These calculated values have been blurred a little, so none is exact

With approximate HSE06, we obtain for a complex of a Sn substitutional on Hf and a Ta substitutional on Hf (Sn_Hf–Ta_Hf) in monoclinic HfO2 a (−1/+1) thermodynamic transition level above the valence band edge of 4.87 eV.